Surrogate-model predictions:

ML-r²SCAN+rVV10 run on monolayer WSe₂ contacted by Re(0001) finished: unrelaxed work of separation = 1.2 J/m²
ML-r²SCAN+rVV10 run on a-Ge₉Te₇₁Se₂₀ (remark: a learned potential made the glass) finished: density = 5.4 g/cm³
ML-r²SCAN run on Ag2V4O11 (space group C2/m), (100) surface finished: ionization potential = 6.5 eV
ML-r²SCAN run on Ba₃As₂O₆ (space group R-3m, No. 166) finished: electronic permittivity by r2SCAN = 3.6
ML-r²SCAN run on ScTaGe (space group P4/nmm) finished: shear modulus = 57 GPa
ML-r²SCAN run on Y₆Mg₂₃Co (space group Fm-3m, No. 225) finished: estimated band gap = 0.0 eV
ML-r²SCAN+U run on Ba₂AgB₅HRuO₁₄ (space group Cc, No. 9) (remark: without LO-TO splitting) finished: highest zone-center phonon frequency = 2302 cm⁻¹
ML-HSE06 on a learned potential's paths run on ZnSe (space group Pnma), Se migration by the vacancy mechanism, charge: -2, path: the easiest finished: migration barrier = 1.2 eV